# Learned estimates of DFT results for materials that may not exist (not simulated directly)

Compound; Functional; Remark; Result
Ge₂ON₂ (100) (Cmc2₁)/ZnO (0001)A (P6₃mc) junction; ML-r²SCAN+rVV10 with HSE06 band edges; -; valence-band edge of Ge₂ON₂ above that of ZnO -0.45 eV
MgSiAs₂ (100) (I4̄2d)/Ag₂SO₄ (011) (Fddd) junction; ML-r²SCAN+rVV10 with HSE06 band edges; -; valence-band edge of MgSiAs₂ above that of Ag₂SO₄ 1.88 eV
Pna21 ZnSiN2(010) on Fm-3m KBr(110), fit 3; ML-r²SCAN+rVV10 with HSE06 band edges; -; valence-band edge of ZnSiN₂ above that of KBr 0.70 eV
CdZnTe₂ (112) (P4̄m2) [zincblende (110)]/GeO₂ (100) (P4₁2₁2) junction; ML-r²SCAN+rVV10 with HSE06 band edges; -; valence-band edge of CdZnTe₂ above that of GeO₂ 3.09 eV
PbI₂ (0001) (P6₃mc) [4H polytype]/SrMg₂As₂ (0001) (P3̄m1) junction; ML-r²SCAN+rVV10 with HSE06 band edges; -; valence-band edge of PbI₂ above that of SrMg₂As₂ -2.54 eV
Pna21 LiB3O5(100) on P42/nmc ZrO2(001), fit 2; ML-r²SCAN+rVV10 with HSE06 band edges; -; valence-band edge of LiB₃O₅ above that of ZrO₂ -0.32 eV
ZrO₂ (110) (P2₁/c)/MgAs₄ (101) (P4₁2₁2) junction; ML-r²SCAN+rVV10 with HSE06 band edges; -; valence-band edge of ZrO₂ above that of MgAs₄ -3.12 eV
GaN (112̄0) (P6₃mc)/CO₂ (101̄0) (P3₂21) junction; ML-r²SCAN+rVV10 with HSE06 band edges; -; valence-band edge of GaN above that of CO₂ 2.69 eV
PbI₂ (0001) (P6₃mc) [4H polytype]/PbS (100) (Fm3̄m) junction; ML-r²SCAN+rVV10 with HSE06 band edges; -; valence-band edge of PbI₂ above that of PbS -2.22 eV
BeF₂ (011̄1) (P3₁21)/Cu₂ZnGeTe₄ (100) (I4̄) junction, coincidence cell 2; ML-r²SCAN+rVV10 with HSE06 band edges; -; valence-band edge of BeF₂ above that of Cu₂ZnGeTe₄ -6.68 eV
P-1 Ca2V2O7(001) on F-43m BAs(110); ML-r²SCAN+rVV10 with HSE06 band edges; -; valence-band edge of Ca₂V₂O₇ above that of BAs -3.71 eV
Ga₂Te₅ (101) (I4/m)/CuBSe₂ (110) (I4̄2d) junction; ML-r²SCAN+rVV10 with HSE06 band edges; -; valence-band edge of Ga₂Te₅ above that of CuBSe₂ -0.14 eV
Sr₂In₂O₅ (100) (Ima2)/MnSe (100) (Fm3̄m) junction; ML-r²SCAN+rVV10 with HSE06 band edges; -; valence-band edge of Sr₂In₂O₅ above that of MnSe -0.58 eV
BaZnOS (010) (Cmcm)/Li₂Se (110) (Fm3̄m) junction; ML-r²SCAN+rVV10 with HSE06 band edges; -; valence-band edge of BaZnOS above that of Li₂Se -0.51 eV
Pn-3m SiC2N4(110) on P-3m1 CaMg2As2(0001); ML-r²SCAN+rVV10 with HSE06 band edges; -; valence-band edge of SiC₂N₄ above that of CaMg₂As₂ -2.89 eV
AlN (0001)A (P6₃mc)/ZrO₂ (111) (Fm3̄m) junction; ML-r²SCAN+rVV10 with HSE06 band edges; -; valence-band edge of AlN above that of ZrO₂ 0.59 eV
Fm-3m CaF2(111) on Fm-3m Cs2SnCl6(110); ML-r²SCAN+rVV10 with HSE06 band edges; -; valence-band edge of CaF₂ above that of Cs₂SnCl₆ -1.38 eV
Ca₂Al₂O₅ (010) (Ima2)/InGa₃N₄ (010) (Cm) [wurtzite (11-20)] junction; ML-r²SCAN+rVV10 with HSE06 band edges; -; valence-band edge of Ca₂Al₂O₅ above that of InGa₃N₄ -1.13 eV
BiCuS₂ (001) (Pnma)/Ag₂BaSnSe₄ (001) (I222) junction; ML-r²SCAN+rVV10 with HSE06 band edges; -; valence-band edge of BiCuS₂ above that of Ag₂BaSnSe₄ -1.03 eV
Fm-3m NaF(100) on I4/mmm Ca4As2Se(001); ML-r²SCAN+rVV10 with HSE06 band edges; -; valence-band edge of NaF above that of Ca₄As₂Se -6.07 eV
CaO (100) (Fm3̄m)/Sb₂TeSe₂ (0001) (R3m) junction; ML-r²SCAN+rVV10 with HSE06 band edges; -; valence-band edge of CaO above that of Sb₂TeSe₂ -0.54 eV
RbHoO₂ (101̄4) (R3̄m)/MgSe₂ (110) (Pa3̄) junction; ML-r²SCAN+rVV10 with HSE06 band edges; 4f levels left out; valence-band edge of RbHoO₂ above that of MgSe₂ -0.63 eV
C (110) (Fd3̄m)/Ba₃In₂O₆ (001) (I4/mmm) junction; ML-r²SCAN+rVV10 with HSE06 band edges; -; valence-band edge of C above that of Ba₃In₂O₆ -0.08 eV
InN (101̄0) (P6₃mc)/MnSe (100) (Fm3̄m) junction; ML-r²SCAN+rVV10 with HSE06 band edges; -; valence-band edge of InN above that of MnSe -0.96 eV
LaVO₄ (011) (P2₁/c)/PbZrO₃ (001) (Pbam) junction; ML-r²SCAN+rVV10 with HSE06 band edges; -; valence-band edge of LaVO₄ above that of PbZrO₃ -1.67 eV
Immm Sr2PdO3(001) on I-42d CuInSe2(110); ML-r²SCAN+rVV10 with HSE06 band edges; -; valence-band edge of Sr₂PdO₃ above that of CuInSe₂ -0.55 eV
NaCl (100) (Fm3̄m)/KNdTe₂ (0001) (R3̄m) junction, coincidence cell 2; ML-r²SCAN+rVV10 with HSE06 band edges; 4f levels left out; valence-band edge of NaCl above that of KNdTe₂ -4.62 eV
Pnma CaZrO3(100) on P63/mmc GaSe(0001); ML-r²SCAN+rVV10 with HSE06 band edges; -; valence-band edge of CaZrO₃ above that of GaSe -1.83 eV
BaGeF₆ (101̄0) (R3̄m)/Sb₂Te₂Se (0001) (R3̄m) junction; ML-r²SCAN+rVV10 with HSE06 band edges; -; valence-band edge of BaGeF₆ above that of Sb₂Te₂Se -5.98 eV
HfSe₂ (0001) (P3̄m1)/CaIn₂P₂ (0001) (P6₃/mmc) junction; ML-r²SCAN+rVV10 with HSE06 band edges; -; valence-band edge of HfSe₂ above that of CaIn₂P₂ -0.48 eV
CsS (101) (Immm)/ZrO₂ (100) (Pca2₁) junction; ML-r²SCAN+rVV10 with HSE06 band edges; -; valence-band edge of CsS above that of ZrO₂ 2.75 eV
LaN (100) (Fm3̄m)/Cu₂O (110) (Pn3̄m) junction, coincidence cell 2; ML-r²SCAN+rVV10 with HSE06 band edges; -; valence-band edge of LaN above that of Cu₂O 0.44 eV